However they are worded, all statements below give machine-learned estimates of the named method's results, not calculations or measurements. Some random noise has been added.

For a film of Pd(111) on TiN(110) (rock salt structure) with 12.4 B atoms per square nanometre at the interface (remark: this method has passed no lab check, and failed one on pairs that react), the relaxed work of adhesion at the ML-predicted r2SCAN+rVV10 level of theory is 4.1 J/m2.
For the segregation energy per dopant atom for one Hf atom in an interstitial position at the interface that Si(001) forms with Ni3Ge (remark: an idealized interface), the ML-predicted r2SCAN value is about -2.4 eV.
Going by ML-predicted HSE06, the defect-defect binding energy for a complex of the Mo interstitial and one As atom in place of a host Si atom at nearest-neighbour separation in ZrSiO4 (I41/amd) (remark: all defects neutral) should be about 0.8 eV.
Evaluating the relaxed adhesion energy (work per area to split the interface, minimized over which surface keeps the impurity) for Ir(111) on CaWO4(001) (scheelite structure) with N at an areal density of 13.5 nm^-2 where the two meet (remark: not checked against measurements) with ML-predicted r2SCAN gives 0.0 J/m2.
The table lists the ML-predicted HSE06 binding energy (drop in energy from two distant neutral defects to one neutral pair) for a defect pair in SiGe (F-43m) with the S_i defect next to one In atom in place of a host Si atom as 0.4 eV.
For a system consisting of an interstitial W atom at the interface that Si(110) forms with Ca5Ge3 (remark: an idealized interface), the ML-predicted r2SCAN interfacial dopant segregation energy is -1.2 eV.
The ML-predicted r2SCAN+rVV10 number for the interfacial work of separation (both surfaces relaxed, impurity retained by the one that binds it more strongly) of W(110) on LaScO3(100) (orthorhombic perovskite structure) with 10.9 S atoms per square nanometre where the two meet (remark: this method failed a lab check: a work of adhesion's change between two substrates) is about 0.49 J/m2.
For the first-neighbour pair formed by a single W interstitial and a vacancy left by a missing P atom in InP (F-43m), the neutral-pair binding energy (positive when the pair is more stable than its separate neutral parts) expected from ML-predicted HSE06 is 2.1 eV.
